ML estimates for materials that may not exist (not first-principles results).

Q: What does ML-r²SCAN+rVV10 give for rhombohedral beryllium strontium telluride Be4SrTe5 (R-3m, no. 166)?
A: The hole effective mass is 0.50 m_0.

Q: What does ML-DFT-r2SCAN give for Sr2Ge3O8 (P63mc)?
A: The hole effective mass is 7.8 m_0.

Task: estimate the ML-r²SCAN+rVV10 result for monoclinic Sn2K6OS6 (P21/c, no. 14).
Answer: hole effective mass 10.1 m_0

Q: What does ML-r²SCAN+U give for K2AgPu3O12 (R-3m)?
A: The hole effective mass is 8.5 m_0.

Q: What does ML-r²SCAN+rVV10 give for monoclinic HgTl2IF3 (P21/m, no. 11)?
A: The hole effective mass is 1.15 m_0.

Task: estimate the ML-r²SCAN+U result for monoclinic magnesium manganese titanium oxide MgMn3TiO8 (Cm, no. 8).
Answer: hole effective mass 3.4 m_0

Q: What does ML-DFT-r2SCAN give for triclinic Gd3Li3NaBaB3O12 (P-1, no. 2)?
A: The hole effective mass is 6.3 m_0.

Q: What does ML-r²SCAN+rVV10 give for MgCdS2 (R-3m)?
A: The hole effective mass is 0.89 m_0.

Task: estimate the ML-r²SCAN+rVV10 result for TlAtCl3 (C2/m).
Answer: hole effective mass 2.01 m_0

Q: What does ML-r²SCAN+rVV10 give for tetragonal Ga6Zn3Ge3Sb4As8 (I-42m, no. 121)?
A: The hole effective mass is 0.287 m_0.

Q: What does ML-r²SCAN+rVV10 give for trigonal Sn3I4Br2 (P-3m1, no. 164)?
A: The hole effective mass is 1.26 m_0.

Q: What does ML-r²SCAN+U+rVV10 give for In2VBr5 (P4/mmm)?
A: The hole effective mass is 1.15 m_0.